compound	space group	theory	root-mean-square Fermi velocity [×10⁵ m/s]
Sc2V4ZnAl	P4/mmm, no. 123	ML-r²SCAN	2.3
Na2Pt4InMg3	P-4m2	ML-r²SCAN	7.3